Neural-network predictions for materials that may not exist (not simulated directly)

tetragonal Ag3Y2Sr (#123) by ML-r2SCAN meta-GGA => estimated bandgap energy 0.00 eV
AgNiCrBr6 (P-31c) by ML-r2SCAN+U => effective mass (holes) 1.79 m_0
triclinic SrZnCoAs2O8 (#2), point defect v(O)⁰, O-rich chemical potentials by ML-r2SCAN+U => defect formation energy 2.54 eV
monoclinic In3AsTe3 (#8) by an ML model of an optimally tuned hybrid with spin-orbit coupling => estimated bandgap energy 0.65 eV